Estimates, from a fitted model

Columns: ML-estimated bandgap [eV]; ML-estimated Young's modulus [GPa]
La₀.₉₃₁Ca₀.₀₄₉FeO₃ = 2.21 202
Rb₂LiI₃ = 5.44 15.5
KCuGeS₄ = 1.68 33.3
K₃Ta₂FS₁₁ = 2.23 26.0
Pd₆PS₅Br = 1.37 67
Na₂Sn₂Cd₃S₈ = 2.50 34.6
ordered S₀.₅Se₁.₅Mo = 1.65 87
In₉.₈₉Bi₁₆.₁₁S₃₈ = 1.38 52
ICl₀.₈F₀.₂ = 1.87 13.6
Gd₄SnO₈ = 4.89 172
Yb₂Tl₄S₉ = 1.39 33.9
ZnOP₀.₀₁₂As₀.₀₄₈ (#186) = 3.19 115
InAs0.92Sb0.08 = 0.33 69
Ca₃GaSe₄Cl = 3.05 55
Cs₂HgSe₂O₆ = 3.73 35.0
HgIF = 2.68 25.1
Cu₃Bi₆S₁₀Br = 0.76 51
PbNi(CN)₄ = 3.27 32.2
CdAg₂Sn₀.₈₅Si₀.₁₅Se₄ = 1.24 36.7
Ga₃As₃Ir = 0.89 125
F-43m Be0.9Zn0.1S = 4.20 144
YCuTeSe = 1.22 65
Cs2Mg3Se4 = 3.59 31.8
Ba₂LuNbN₀.₂₄O₅.₇₆ = 3.35 217